Estimates, from a fitted model

# ML-estimated Debye characteristic temperature [kelvin]; ML-estimated compression modulus [GPa]
Ge3RhS2 | 364 100
NdPt3Ge | 231 150
BaAu2Pd5 | 222 120
TiAs1.5S0.5 | 435 120
Nb3BaS6 | 312 72
Hf0.3Sc0.7NbTi | 254 100
Fe0.3Rh1.7 (Pm-3m, No. 221) | 449 240
CaRbFe4N4 | 394 90
Dy2Fe5Sn4 | 294 90
MnCuSnRu | 280 140
B3CoV3 | 829 260
C2LaRh3 | 384 190
P4/nmm Tb0.02La0.98Cu0.97Sb2 | 231 73
Ti4Rh | 372 140
RuAuB4 | 519 250
MoTaTiV | 319 180